# Machine-learning estimates for possibly hypothetical materials (not calculations)

With ML-r2SCAN+rVV10, we obtain for Ca2TeSe [P-6m2] a vibrational energy at 0 K of 25.9 meV/atom.